Read every value below as a machine-learned estimate of what the stated method would give, not as a calculation or measurement. Some random noise has been added.

ML-estimated r²SCAN relaxed work of separation for Ag(111) bonded to TaN-terminated Ta2N(11-21) with a sheet density of 8.8e14 Mg atoms per cm² in between (remark: not checked against measurements): 2.1 J m⁻².
Our ML-estimated r²SCAN estimate of the segregation energy per dopant atom for the TiAl (L10)/SiGe(110) heterointerface hosting As on the Si sublattice (remark: an idealized interface) is -1.2 eV.
When Ge occupying one Si site at the Cd (hcp)/Si(001) interface (remark: an idealized interface) is treated with ML-estimated r²SCAN, the dopant segregation energy (positive if the dopant prefers the semiconductor interior to every interface site) is -0.3 eV.
The pairing energy (positive = bound) for neutral pair from neutral constituents for the Nb_i–Ag_i pair in hexagonal BN, according to ML-estimated HSE, is 1.9 eV.
In ML-estimated r²SCAN, the segregation energy (best interface site versus semiconductor bulk, negative values favour pile-up) associated with interstitial Ni at the junction of Zn and Si(110) (remark: an idealized interface) is -1.1 eV.
The value we adopt for the ML-estimated r²SCAN work of adhesion (energy per area to part the interface into relaxed surfaces, leaving the impurity where the energy is lower) of a film of Be(0001) on B-terminated NbB2(0001) with B impurities at 6.9e14 cm⁻² at the interface (remark: not checked against measurements) is 1.5 J m⁻².
Property: complex binding energy (neutral pair from neutral constituents, energy cost of separating the pair); system: C on Si's site next to interstitial Cr in diamond cubic Si (Fd-3m); ML-estimated HSE value: about 0.21 eV.
Note that the ML-estimated HSE pair binding energy (neutral defects, energy cost of separating the pair) for C on Si's site next to Zr on Ge's site in zinc-blende SiGe (F-43m, an ordered alloy) is 1.9 eV.
ML-estimated r²SCAN | the Ni3Si/Ge(111) heterointerface hosting interstitial Ta (remark: an idealized interface) | interface segregation energy | about -3.3 eV
Question: For a vacancy with one N on neighbouring lattice sites in elemental silicon after capturing the S interstitial, what is the incremental binding energy (separate cluster and interstitial minus the combined complex, all neutral) in ML-estimated HSE? Answer: 5.6 eV.
If you need the defect binding energy (pair and separate parts all uncharged, positive means bound) for C on the Mo sublattice and the Ni adatom on neighbouring sites in 1L-MoTe2, ML-estimated HSE gives 3.0 eV.
The pair binding strength (energy by which the neutral pair lies below its separate neutral constituents) obtained with ML-estimated HSE for Nb at a site normally held by W and an adsorbed H atom side by side in 1L-WSe2 is 1.9 eV.
Next is the BeB3V complex in diamond cubic Si (Fd-3m) (remark: all defects neutral), where ML-estimated HSE puts the cumulative binding energy at 3.0 eV.
